crystal	space group	method	bulk modulus K [GPa]
Ba2Ag4Zn3In	#115	ML-r²SCAN	50.4
NbZnAl	Imma	ML-r²SCAN	157
HfTiAs2	#123	ML-r²SCAN	127
Ba6Lu6Cu9Pd8	#150	ML-r2SCAN+rVV10	47.7